Estimates, from a fitted model

Each compound, then its ML-estimated rigidity [gigapascals]
Sr₃Ga₂Ge₄O₁₄ (strontium gallium germanate) (P321, no. 150), 48
TiCa₂H₂O₅, 36
Ag₃Pr₂KS₅, 24
Ga₂Sc₂CaSi₃O₁₃, 80
TiZrCa₂O₆ (P2₁/c, no. 14), 100
SiOs₂O₆, 100
Gd4Ge6N2O15, 51
Ni3N4, 80
TaNb0.9186W0.0484, 54
BeNbV, 71
TeP₂, 20
CsEuH₃, 12
Hg3Sb1.99Se0.01, 11
Al₄Cr₃, 70
Ti₁₀Si₇, 100
SrCa₅O₆, 74